At the ML-r²SCAN with HSE06's shift level, a-Hf0.55Al0.4Ti0.05Ox (remark: a learned potential made the glass; this method failed a lab check) shows an estimated optical band gap Eg from the Tauc plot of 4.51 eV.
At the ML-r²SCAN+rVV10 level, CdP2Se7Zr(001) in #119 shows a valence band maximum below the vacuum level of 5.82 eV.
At the ML-r²SCAN with hybrid band edges level, the interface between amorphous Hf0.5Mg0.5O1.09N0.27 and SiGe3 (remark: a learned potential made the glass; this method failed a lab check) shows an electron tunneling barrier of 2.08 eV.
At the ML-RPBE level, O6Sr2TeZn(111) in #225 shows a ΔE_H (RPBE) of -0.03 eV.
According to ML-r²SCAN, a (101)-oriented surface of tantalum zirconium nitride Ta2Zr3N5 in #12 has a vacuum work function of 2.45 eV.
At the ML-r²SCAN+rVV10 level, amorphous titanium hafnium zirconium oxide (Hf/(Ti+Hf+Zr) = 0.38, Zr/(Ti+Hf+Zr) = 0.22) (remark: a learned potential made the glass) shows a tensile modulus of 136 GPa.
According to ML-r²SCAN, the InHf/amorphous HfO2 interface (remark: a learned potential made the glass) has a W_sep (unrelaxed) of 1.80 J m⁻².
At the ML-PBEsol+SOC level, the calcium ruthenium boride CaRu4B4 in #87 shows an intrinsic resistivity at 300 K of 87 μΩ·cm.
At the ML-r²SCAN+rVV10 level, Ca (111)/CoSi2 (111) (fluorite structure) (remark: this method failed a lab check) shows a work of separation of 2.75 J m⁻².
At the ML-r²SCAN level, a (311)-oriented surface of Rh-Cu-Al compound Rh2CuAl in #225 shows a vacuum work function of 4.50 eV.
According to ML-r²SCAN+rVV10, Pm-3m BaNbO3(111) on P63/mmc MoSe2(0001) (remark: this method failed a lab check) has a work of separation of 1.43 J m⁻².
According to ML-r²SCAN on a learned potential's paths, Sn vacancy diffusion in Zr-Mn-Ga-Sn compound Zr3MnGaSn3 in #166 (path: the easiest) has a migration energy barrier of 0.83 eV.
At the ML model of the study of adsorption in HSE06 (starting from r²SCAN's structures) level, a (100)-oriented surface of copper titanium oxide Cu2Ti3O8 in #12 shows an energy of adsorption of CO from the Heyd–Scuseria–Ernzerhof (HSE06) functional of -0.32 eV.
According to ML-r²SCAN+U, Li6Mo4Ni2O16Sc2TiV in #16 has an elastic shear modulus of 91 GPa.
According to ML-r²SCAN, AlBiNbO8Ta in #2 (remark: without LO-TO splitting) has a highest optical phonon frequency at Γ of 892 cm⁻¹.
At the ML-r²SCAN level, Cs2Li2O4Si in #12 (remark: without LO-TO splitting) shows a highest optical phonon frequency at Γ of 927 cm⁻¹.